Output of a DFT surrogate for materials that may not exist (not calculations)

* Fe1 Mg1 Sn1 [Pnma, No. 62], neutral v_Sn, Sn-rich: ML-DFT (r2SCAN) formation energy E_f 1.57 eV